{"compound": "Be2ZnPo3(0 0 1) surface", "space_group": "Fdd2", "system": "from the bulk band edges", "method": "ML-HSE06", "ionization potential [eV]": 4.9}
{"compound": "Mg2C(1 1 0) surface", "space_group": "Fm-3m", "system": "from the bulk band edges", "method": "ML-HSE06", "ionization potential [eV]": 4.1}
{"compound": "KCd2AlO4(3 0 1) surface", "space_group": "I-42m", "system": "from the bulk band edges", "method": "ML-r²SCAN", "ionization potential [eV]": 5.4}
{"compound": "Ag2MnHf2Se6(1 3 -1) surface", "space_group": "C2/m", "system": "from the bulk band edges", "method": "ML-r²SCAN", "ionization potential [eV]": 5.4}
{"compound": "Li6Be8O11", "space_group": "P-1", "system": "(100) surface, from the bulk band edges", "method": "ML-HSE06", "ionization potential [eV]": 6.7}
{"compound": "Ba3Sb2Te2S4(0001) surface", "space_group": "R-3m", "system": "from the bulk band edges", "method": "ML-r2SCAN+rVV10", "ionization potential [eV]": 5.3}
{"compound": "Y3Nb3Cr3TeO24(1 1 0) surface", "space_group": "Cmce", "system": "from the bulk band edges", "method": "ML-HSE06", "ionization potential [eV]": 9.3}
{"compound": "LuInSe2(01-12) surface", "space_group": "R-3m", "system": "from the bulk band edges", "method": "ML-HSE06", "ionization potential [eV]": 4.3}
{"compound": "Rb2VO3(1 0 0) surface", "space_group": "Cmce", "system": "from the bulk band edges", "method": "ML-r2SCAN+U", "ionization potential [eV]": 1.9}
{"compound": "Ba2Sr6MnTi7O24(0 1 0) surface", "space_group": "Cmm2", "system": "from the bulk band edges", "method": "ML-r²SCAN", "ionization potential [eV]": 5.8}
{"compound": "KAlInSb3(1 0 0) surface", "space_group": "P-43m", "system": "from the bulk band edges", "method": "ML-HSE06", "ionization potential [eV]": 4.0}
{"compound": "Ca2V2O7", "space_group": "C2/m", "system": "(111) surface, from the bulk band edges", "method": "ML-HSE06", "ionization potential [eV]": 8.0}
{"compound": "Ca2MoO5(1 1 0) surface", "space_group": "C2/m", "system": "from the bulk band edges", "method": "ML-r²SCAN", "ionization potential [eV]": 5.8}
{"compound": "SbCa2VO6", "space_group": "Cmcm", "system": "(010) surface, from the bulk band edges", "method": "ML-r²SCAN", "ionization potential [eV]": 5.4}
{"compound": "CuF(10-10) surface", "space_group": "P63mc", "system": "from the bulk band edges", "method": "ML-HSE06", "ionization potential [eV]": 6.0}
{"compound": "PbSe(1 1 1) surface", "space_group": "Cmcm", "system": "from the bulk band edges", "method": "ML-r2SCAN+rVV10", "ionization potential [eV]": 5.0}